Surrogate-model predictions

wurtzite GaN (space group P63mc), K–Mn defect pair (K_i–Mn_Ga)
functional: ML-estimated HSE06
binding energy (neutral pair from neutral constituents, positive = bound): 2.31 eV

alpha-Al2O3 (space group R-3c), vacancy–Fe defect pair (V_O–Fe_Al)
functional: ML-HSE06
binding energy (neutral pair from neutral constituents, positive = bound): 1.69 eV

monoclinic HfO2 (space group P21/c), vacancy–Al defect pair (V_Hf–Al_Hf)
functional: surrogate HSE06
binding energy (n-type limit, EF = Ec, positive = bound): -0.01 eV

monoclinic ZrO2 (space group P21/c), Hf on Zr's site next to S on O's site
functional: surrogate HSE06
binding energy (Hf_Zr^0 + S_O^4+ ⇌ (Hf_Zr-S_O)^4+, positive = bound): -0.01 eV

α-quartz GeO2 (space group P3121), Nb on Ge's site next to S on O's site
functional: surrogate HSE06
binding energy (Nb_Ge^0 + S_O^0 ⇌ (Nb_Ge-S_O)^0, positive = bound): 0.29 eV

h-BN, Ge–C defect pair (Ge_B–C_B)
functional: ML-predicted HSE06
binding energy (C_B^0 + Ge_B^- ⇌ (C_B-Ge_B)^-, positive = bound): 0.44 eV

InGaZnO4 (space group P2/m), vacancy–Ta defect pair (V_Ga–Ta_In), modeled as an ordered alloy
functional: estimated HSE06
binding energy (Ta_In^2+ + V_Ga^3- ⇌ (Ta_In-V_Ga)^-, positive = bound): 2.11 eV

zincite (ZnO), Fe–Al defect pair (Fe_i–Al_Zn)
functional: ML-predicted HSE06
binding energy (Al_Zn^+ + Fe_i^0 ⇌ (Al_Zn-Fe_i)^+, positive = bound): -0.11 eV

beta-Ga2O3 (space group C2/m), As on O's site next to Ta on Ga's site
functional: estimated HSE06
binding energy (As_O^+ + Ta_Ga^2+ ⇌ (As_O-Ta_Ga)^3+, positive = bound): -0.6 eV

α-quartz SiO2 (space group P3221), Sn–Na defect pair (Sn_Si–Na_Si)
functional: ML-estimated HSE06
binding energy (Na_Si^2- + Sn_Si^0 ⇌ (Na_Si-Sn_Si)^2-, positive = bound): 0.45 eV

zinc-blende GaAs (space group F-43m), Se on As's site next to interstitial Co
functional: surrogate HSE06
binding energy (Se_As^+ + Co_i^+ + 2 e⁻ ⇌ (Se_As-Co_i)^0, positive = bound): -0.11 eV

A-La2O3, Y–Ti defect pair (Y_La–Ti_La)
functional: estimated HSE06
binding energy (neutral pair from neutral constituents, positive = bound): 0.1 eV

diamond-cubic Ge, Cr–Bi defect pair (Cr_i–Bi_Ge)
functional: ML-predicted HSE06
binding energy (Bi_Ge^+ + Cr_i^0 ⇌ (Bi_Ge-Cr_i)^+, positive = bound): 0.21 eV

cubic Sc2O3, P–Hf defect pair (P_O–Hf_Sc)
functional: estimated HSE06
binding energy (Hf_Sc^- + P_O^- ⇌ (Hf_Sc-P_O)^2-, positive = bound): 0.45 eV

ceria (CeO2) (space group Fm-3m), In on Ce's site next to Te on O's site
functional: ML-estimated HSE06
binding energy (In_Ce^+ + Te_O^6+ ⇌ (In_Ce-Te_O)^7+, positive = bound): 1.85 eV

MgO (space group Fm-3m), Zn on Mg's site next to a vacancy of O
functional: estimated HSE06
binding energy (n-type limit, EF = Ec, positive = bound): 0.88 eV

4H-SiC, O–F defect pair (O_C–F_C)
functional: ML-estimated HSE06
binding energy (F_C^- + O_C^0 ⇌ (F_C-O_C)^-, positive = bound): 1.72 eV

α-SnO (space group P4/nmm), P–Al defect pair (P_O–Al_Sn)
functional: ML-predicted HSE06
binding energy (neutral pair from neutral constituents, positive = bound): 0.9 eV

wurtzite AlN, Lu–Ga defect pair (Lu_Al–Ga_Al)
functional: ML-HSE06
binding energy (Ga_Al^0 + Lu_Al^+ ⇌ (Ga_Al-Lu_Al)^+, positive = bound): -0.01 eV

rhombohedral LaAlO3 (space group R-3c), P–Na defect pair (P_Al–Na_La)
functional: ML-HSE06
binding energy (Na_La^0 + P_Al^2+ ⇌ (Na_La-P_Al)^2+, positive = bound): 0.32 eV

zircon (ZrSiO4), P–Ca defect pair (P_Zr–Ca_Zr)
functional: ML-estimated HSE06
binding energy (Ca_Zr^2- + P_Zr^- ⇌ (Ca_Zr-P_Zr)^3-, positive = bound): -0.18 eV

wurtzite BeO (space group P63mc), Zn on Be's site next to interstitial Cr
functional: ML-predicted HSE06
binding energy (Zn_Be^0 + Cr_i^0 ⇌ (Zn_Be-Cr_i)^0, positive = bound): 0.87 eV

2H-WS2 (space group P63/mmc), C–C defect pair (C_S–C_S)
functional: ML-estimated HSE06
binding energy (C_S^- + C_S^- ⇌ (C_S-C_S)^2-, positive = bound): 0.2 eV

diamond cubic Si (space group Fd-3m), In on Si's site next to interstitial vanadium (V, which isn't a vacancy)
functional: estimated HSE06
binding energy (neutral pair from neutral constituents, positive = bound): 1.54 eV

zinc-blende AlAs (space group F-43m), Sn on Al's site next to interstitial Cu
functional: ML-HSE06
binding energy (Sn_Al^+ + Cu_i^- ⇌ (Sn_Al-Cu_i)^0, positive = bound): 0.64 eV

ordered Hf0.5Zr0.5O2 (space group Pc), vacancy–Y defect pair (V_Zr–Y_Zr), modeled as an ordered alloy
functional: estimated HSE06
binding energy (Y_Zr^- + V_Zr^4- ⇌ (Y_Zr-V_Zr)^5-, positive = bound): -0.43 eV

zinc-blende InP, Li–Fe defect pair (Li_i–Fe_i)
functional: estimated HSE06
binding energy (EF = Ev + Eg/2, positive = bound): -0.13 eV

β-Si3N4, Sc–P defect pair (Sc_Si–P_Si)
functional: estimated HSE06
binding energy (P_Si^- + Sc_Si^- ⇌ (P_Si-Sc_Si)^2-, positive = bound): -0.02 eV

2H-MoS2 (space group P63/mmc), Cl on S's site next to Li on Mo's site
functional: surrogate HSE06
binding energy (neutral pair from neutral constituents, positive = bound): 2.26 eV

zinc-blende ZnS (space group F-43m), Cu–vacancy defect pair (Cu_i–V_Zn)
functional: surrogate HSE06
binding energy (V_Zn^0 + Cu_i^2+ ⇌ (V_Zn-Cu_i)^2+, positive = bound): 1.22 eV